Compound; Space group; Method; Modulus of rigidity (G) [GPa]
BeC4Si4; R3m; ML-r2SCAN+rVV10; 179
GeO9Sr5Th; C2/c; ML-r2SCAN; 47